# Machine-learning estimates for possibly hypothetical materials

Compound  Space group  Method  Figure of merit ρ0λ [×10⁻¹⁶ Ω m²]
hexagonal ReAl2  P63/mmc  ML-DFT-r2SCAN  14.6
CaMg3Zn  P63/mmc  ML-DFT-r2SCAN  16.4
monoclinic V2PtSe4S2  C2/m  ML-r2SCAN+rVV10  54.9
orthorhombic Pd6Fe5Ga  Cmmm  ML-DFT-r2SCAN  11.3
tetragonal TiSi28Os3Au21  P4/mmm  ML-DFT-r2SCAN  28.4
tetragonal Mg4PtAu3  P4/mmm  ML-DFT-r2SCAN  10.4
hexagonal Ni6Si2B  P-62m  ML-DFT-r2SCAN  12.2
Hf2ZrIr  P4/mmm  ML-DFT-r2SCAN  11.6
orthorhombic Ba4AgAu3  Pmm2  ML-DFT-r2SCAN  19.6
cubic ZrCo4Al  F-43m  ML-DFT-r2SCAN  11.7
monoclinic Ba2SrCa2Ge3Rh3  Cm  ML-DFT-r2SCAN  32.8
cubic CaGaBr6  Fm-3m  ML-DFT-r2SCAN  45.8
trigonal CaYAgPdAu7  P-3m1  ML-DFT-r2SCAN  15.7
tetragonal Mn5Zn4InGa4Si3  P4mm  ML-DFT-r2SCAN  20.5
orthorhombic TiYb2Si6  C222  ML-DFT-r2SCAN  22.7
La6Au2NO  P21/c  ML-r2SCAN+rVV10  30.7
tetragonal Cr5WAl2  P-4m2  ML-DFT-r2SCAN  19.8
tetragonal HfNiIr6  P4/mmm  ML-DFT-r2SCAN  8.4
tetragonal Hf4Cu3Sb  I4/mmm  ML-DFT-r2SCAN  19.7
monoclinic Cs6Nb4BO9  P2/m  ML-r2SCAN+rVV10  79
monoclinic FeNiZn4Sb2  C2/m  ML-DFT-r2SCAN  34.7
tetragonal Ca2AlGaPt2  I-4m2  ML-DFT-r2SCAN  13.3
tetragonal PtSi  P4/mmm  ML-DFT-r2SCAN  15.9
rhombohedral La8As4P3S  R-3m  ML-r2SCAN+rVV10  42.9
tetragonal La2Ni3PdGe4  P-4m2  ML-DFT-r2SCAN  13.2
orthorhombic Ca6Rh2Ga  Immm  ML-DFT-r2SCAN  36.7
Hf2NiCu  P21/m  ML-DFT-r2SCAN  18.5
monoclinic Zr4Mn5Ga2  P2/m  ML-DFT-r2SCAN  22.7
monoclinic Sr18Tm2Cd3P9S8  Pm  ML-r2SCAN+rVV10  141
tetragonal Sc2ZrIn3  P4/mmm  ML-DFT-r2SCAN  16.8
rhombohedral Y6Cr3Si9Ge9Rh7  R3m  ML-DFT-r2SCAN  46.9
orthorhombic Ca4La3Zn9Co4  Imm2  ML-DFT-r2SCAN  30.3